# Output of a DFT surrogate for possibly hypothetical materials (not first-principles results)

At the ML-r2SCAN+rVV10 level, Ni(111)/ReB<sub>2</sub>(11−20) (rhenium diboride type) (remark: this method failed a lab check) shows an ideal work of separation of 5.0 J/m².

At the ML-r2SCAN+rVV10 level, CuPd(110)/Al-terminated Ti<sub>2</sub>AlC(0001) (211 MAX type) (remark: this method failed a lab check) shows an ideal work of separation of 3.9 J/m².

At the ML-r2SCAN+rVV10 level, Ir(001)/ZrN(110) (rock salt type) (remark: this method failed a lab check) shows an ideal work of separation of 4.5 J/m².

According to ML-r2SCAN+rVV10, Al(111)/TiC(110) (rock salt type) (remark: this method failed a lab check) has an ideal work of separation of 3.9 J/m².

At the ML-r2SCAN+rVV10 level, Sr(111)/Mo<sub>5</sub>Si<sub>3</sub>(101) (W5Si3 type) (remark: this method failed a lab check) shows an ideal work of separation of 2.1 J/m².

According to ML-r2SCAN+rVV10, Pb(001)/Hf-terminated SrHfO<sub>3</sub>(010) (orthorhombic perovskite type) (remark: this method failed a lab check) has an ideal work of separation of 0.5 J/m².

At the ML-r2SCAN+rVV10 level, Ru(0001)/LaGaO<sub>3</sub>(010) (orthorhombic perovskite type) (remark: this method failed a lab check) shows an ideal work of separation of 2.4 J/m².

At the ML-r2SCAN+rVV10 level, Li(110)/Nb-terminated Nb<sub>2</sub>AlC(0001) (211 MAX type) (remark: this method failed a lab check) shows an ideal work of separation of 2.2 J/m².

At the ML-r2SCAN+rVV10 level, Pb(001)/Si-terminated La<sub>2</sub>SiO<sub>5</sub>(010) (X1 oxyorthosilicate type) (remark: this method failed a lab check) shows an ideal work of separation of 0.4 J/m².

At the ML-r2SCAN+rVV10 level, Ti(0001)/Ti-terminated Ti<sub>3</sub>AlC<sub>2</sub>(0001) (312 MAX type) (remark: this method failed a lab check) shows an ideal work of separation of 4.3 J/m².

At the ML-r2SCAN+rVV10 level, Re(0001) on PtCoO2(01−12) (delafossite structure) (remark: this method failed a lab check) shows an ideal work of separation of 3.0 J/m².

At the ML-r2SCAN+rVV10 level, Ni(001) on SiC(110) (zinc blende structure) (remark: this method failed a lab check) shows an ideal work of separation of 3.9 J/m².

According to ML-r2SCAN+rVV10, Pd(111)/Nb<sub>2</sub>C(01−11) (anti-CdI2 type) (remark: this method failed a lab check) has an ideal work of separation of 4.3 J/m².

According to ML-r2SCAN+rVV10, Na(110)/Si-terminated La<sub>2</sub>SiO<sub>5</sub>(010) (X1 oxyorthosilicate type) (remark: this method failed a lab check) has an ideal work of separation of 0.5 J/m².

At the ML-r2SCAN+rVV10 level, NiAl(110)/Pd-terminated PdCoO<sub>2</sub>(0001) (delafossite type) (remark: this method failed a lab check) shows an ideal work of separation of 4.8 J/m².

According to ML-r2SCAN+rVV10, Cu<sub>3</sub>Au(111)/WO<sub>3</sub>(−101) (monoclinic tungsten trioxide type) (remark: this method failed a lab check) has an ideal work of separation of 0.6 J/m².

At the ML-r2SCAN+rVV10 level, Cu(001)/CaF<sub>2</sub>(111) (fluorite type) (remark: this method failed a lab check) shows an ideal work of separation of 0.5 J/m².

At the ML-r2SCAN+rVV10 level, Tl(0001)/TiC(001) (rock salt type) (remark: this method failed a lab check) shows an ideal work of separation of 1.1 J/m².

According to ML-r2SCAN+rVV10, Al3Sc(111) on C(001) (diamond structure) (remark: this method failed a lab check) has an ideal work of separation of 3.1 J/m².

According to ML-r2SCAN+rVV10, Ir(111) on Ti-ended Ti3AlC2(0001) (312 MAX structure) (remark: this method failed a lab check) has an ideal work of separation of 6.3 J/m².

At the ML-r2SCAN+rVV10 level, AgMg(110) on YVO4(110) (zircon structure) (remark: this method failed a lab check) shows an ideal work of separation of 0.9 J/m².

According to ML-r2SCAN+rVV10, Sr(111)/Ta-terminated Ta<sub>2</sub>N(0001) (ε-Fe2N type) (remark: this method failed a lab check) has an ideal work of separation of 2.2 J/m².

According to ML-r2SCAN+rVV10, CuZn(110)/KBr(110) (rock salt type) (remark: this method failed a lab check) has an ideal work of separation of 0.4 J/m².

At the ML-r2SCAN+rVV10 level, RuAl(110)/WB(110) (α-MoB type) (remark: this method failed a lab check) shows an ideal work of separation of 4.2 J/m².

At the ML-r2SCAN+rVV10 level, Al(001)/OsO<sub>2</sub>(110) (rutile type) (remark: this method failed a lab check) shows an ideal work of separation of 3.5 J/m².

At the ML-r2SCAN+rVV10 level, Mo(110)/SnO<sub>2</sub>(101) (rutile type) (remark: this method failed a lab check) shows an ideal work of separation of 3.6 J/m².

At the ML-r2SCAN+rVV10 level, In(101)/IrO<sub>2</sub>(100) (rutile type) (remark: this method failed a lab check) shows an ideal work of separation of 2.5 J/m².

At the ML-r2SCAN+rVV10 level, CuZn(110)/HfC(001) (rock salt type) (remark: this method failed a lab check) shows an ideal work of separation of 2.2 J/m².

According to ML-r2SCAN+rVV10, Al(001)/TiSi<sub>2</sub>(001) (C54 structure) (remark: this method failed a lab check) has an ideal work of separation of 2.5 J/m².

At the ML-r2SCAN+rVV10 level, Rh(111) on TaSi2(11−21) (C40 structure) (remark: this method failed a lab check) shows an ideal work of separation of 5.1 J/m².

At the ML-r2SCAN+rVV10 level, RuAl(110)/Si<sub>2</sub>N<sub>2</sub>O(110) (sinoite type) (remark: this method failed a lab check) shows an ideal work of separation of 2.1 J/m².

According to ML-r2SCAN+rVV10, NiAl(110) on TiAl-ended Ti3AlN(111) (antiperovskite structure) (remark: this method failed a lab check) has an ideal work of separation of 4.0 J/m².